Approximate values: calculated results with some random noise added.

The approximate HSE06 number for the donor ionization energy (0/+) of the Li–Ga complex (Li(Mg)–Ga(Mg)) in rock salt MgO is about 6.6 eV.
Method: approximate r²SCAN with HSE06 band edges; property: φBp; structure: the Si(001)–Ta5Si3 interface, with segregated Te (remark: this method failed its lab check); value: 0.50 eV.
The value we adopt for the approximate PBE0 acceptor ionization energy (−/0) of W on Hf's site next to interstitial H in monoclinic HfO2 (P21/c) is 4.93 eV.
We consider Ag on Cd's site next to P on Te's site in zinc-blende CdTe (F-43m) (remark: the host may rearrange around Ag_Cd–P_Te(0); a lower state of Ag_Cd–P_Te(+1) may be missing), for which the approximate HSE06 metastable donor ionization energy (0/+) is about 2.21 eV.
This section concerns the Sr–N complex (Sr(Zr)–N(O)) in monoclinic ZrO2, whose ΔE relative to the closest pair (lowest found, q = -3, d = 4.27 Å) in approximate r2SCAN is -0.34 eV.
We report the approximate r2SCAN free energy of solute segregation to grain boundaries for Ta alloyed with Y (T = 400 K) as about -1.39 eV.
With approximate r2SCAN, the segregation energy at the most favorable site for Ru alloyed with Sn (T = 450 K) is -1.07 eV.
Method: approximate r²SCAN (VASP, unrelaxed, k points: 2); property: ΔΦBn; structure: the As_Si defect coordinated to 2 Mo and 3 Si at site 2 in plane 1 of Si/a-Mo0.33Si0.67 junction sample 1; value: -0.1 eV.
Q: What is the approximate HSE06+SOC segregation energy E_seg from the bulk for C in a void of the film (site 2, with 3 Hf and 4 Si as neighbours) at a contact of amorphous Hf0.50Si0.50 on Si, sample 3 (remark: the film changed)? A: -0.4 eV.
Within approximate r2SCAN, the vacancy–solute binding energy (positive values indicate attraction) for vacancy-assisted diffusion of substitutional Co on Cu sites in fcc Cu (Fm-3m) comes to -0.1 eV.
If approximate r2SCAN is used for Zn migration by the vacancy mechanism in Au (Fm-3m, fcc, on Au's site, paired with a vacancy of Au), the resulting vacancy formation energy is 0.53 eV.
Approximate r2SCAN energy at the top of the highest solute-atom jump for Nb migration by the vacancy mechanism in NiSi2 (Fm-3m, fluorite-type, on Ni's site, paired with a vacancy of Ni) (remark: The r2SCAN search in 96 sites also met a path whose top is at only about 2.6 eV): 2.51 eV.
If approximate r2SCAN is used for Al on Hf's site next to Ca on Hf's site in monoclinic HfO2 (P21/c) (remark: the host may rearrange around Al_Hf–Ca_Hf(0); the host may rearrange around Al_Hf–Ca_Hf(-1)), the resulting acceptor ionization energy (−/0) is -0.19 eV.
The approximate HSE06 prediction for the metastable (2+/3+) level's depth below the conduction band minimum of a vacancy of O next to interstitial H in HfSiO4 (I41/amd) is 2.98 eV.
